ML-DFT (r2SCAN) predicts that SnSm2O5 (Pnnm) has a Pugh ratio (K/G) of 2.2.
ML-DFT (r2SCAN) gives Zn8Ni2Mg (C2/m) a Pugh ratio (K/G) of 2.8.
ML-DFT (r2SCAN) gives Ru2SrSb9 (P6/mmm) a Pugh ratio (K/G) of 2.1.
ML-DFT (r2SCAN) gives Ga2Ir5Y (I4/mmm) a Pugh ratio (K/G) of 2.2.
ML-DFT (r2SCAN) gives BaNiInGa2 (Imm2) a Pugh ratio (K/G) of 1.9.
ML-DFT (r2SCAN) gives AgFe14Mn (Cmmm) a Pugh ratio (K/G) of 2.8.
ML-DFT (r2SCAN) gives Cu3AlBa2C6 (P4/mmm) a Pugh ratio (K/G) of 2.0.
ML-DFT (r2SCAN) predicts that CaSi6Pd9Pt2 (Pmn2_1) has a Pugh ratio (K/G) of 3.1.
ML-r²SCAN+rVV10 predicts that PdNb2Se2O4 (C2/m) has a Pugh ratio (K/G) of 2.1.
ML-DFT (r2SCAN) predicts that Ga9Ir2Eu (P4/mbm) has a Pugh ratio (K/G) of 2.1.
ML-DFT (r2SCAN) predicts that ZrHf4N4 (I4/m) has a Pugh ratio (K/G) of 1.8.
ML-DFT (r2SCAN) gives AuPt2Ga10Mg6Gd (P4/mmm) a Pugh ratio (K/G) of 2.3.
ML-DFT (r2SCAN) predicts that Pd4Cu3Ge2 (C2/m) has a Pugh ratio (K/G) of 4.2.
ML-DFT (r2SCAN) predicts that Pt3Cu4HfSr3RaO16 (P2_1/c) has a Pugh ratio (K/G) of 2.2.
ML-DFT (r2SCAN) gives La3Pd8Au (R3m) a Pugh ratio (K/G) of 3.5.
ML-DFT (r2SCAN) gives Ba4ZnGa4AgGe6Pd4 (P-4m2) a Pugh ratio (K/G) of 2.4.
ML-DFT (r2SCAN) predicts that Tm2S3 (Pnma) has a Pugh ratio (K/G) of 1.9.
ML-DFT (r2SCAN) gives Mg16V28Ni4Mo3W21 (C2/m) a Pugh ratio (K/G) of 2.2.
ML-r²SCAN+rVV10 gives Bi4Mg5Te (I4/m) a Pugh ratio (K/G) of 3.0.
ML-DFT (r2SCAN) predicts that NiMo4Hf9 (P6_3/mmc) has a Pugh ratio (K/G) of 2.6.
ML-r²SCAN+rVV10 gives C4H14N2O6Ge2Ca2 (P2_1/c) a Pugh ratio (K/G) of 2.1.
ML-DFT (r2SCAN) gives Mn5VHf4 (P4/mmm) a Pugh ratio (K/G) of 1.5.
ML-DFT (r2SCAN) predicts that Cu3Mn2Sb (P-3m1) has a Pugh ratio (K/G) of 4.0.
ML-DFT (r2SCAN) gives VMnRh2 (P4/mmm) a Pugh ratio (K/G) of 2.4.